# Values estimated by a neural network for known or invented materials

| crystal | space group | method | vF,rms [×10⁵ m/s] |
|---|---|---|---|
| Co6WV | P-6m2, No. 187 | ML-r2SCAN meta-GGA | 2.53 |